Neural-network predictions for possibly hypothetical materials:

Li2Ga2C3 (P-3m1), (0001) surface by an ML model of the study of adsorption in HSE06 (starting from r2SCAN's structures) → E_ads of CO (HSE06) -0.15 eV
As7PIrC7 (Cm), (021) surface by ML-DFT (r2SCAN) → DFT-r2SCAN adsorption energy of atomic fluorine -0.71 eV
(101)-oriented PdPt2Au surface (P2/m) by ML-RPBE → OH adsorption energy using the revised PBE functional of Hammer, Hansen and Nørskov 0.90 eV
(001)-oriented HfTl3Co12IrPd surface (P4/nmm) by an ML model of the study of adsorption in HSE06 (starting from r2SCAN's structures) → S adsorption energy (HSE06) 0.42 eV
CuInHfSeS2 (Cmcm), (001) surface by an ML model of the study of adsorption in HSE06+D4 (starting from r2SCAN's structures) → ΔE_ads(CO) at the HSE06-D4 level -0.63 eV
Sc5Pd2 (Ibam), (120) surface by ML-RPBE → DFT (RPBE) adsorption energy for O* -3.57 eV
(0001)-oriented NiCo3B3 surface (R-3) by ML-RPBE → DFT (RPBE) adsorption energy for N* -0.18 eV
(010)-oriented Sr15Zr5In9Ge3 surface (Cmc21) by ML-DFT (r2SCAN) → DFT-r2SCAN adsorption energy of atomic carbon 2.64 eV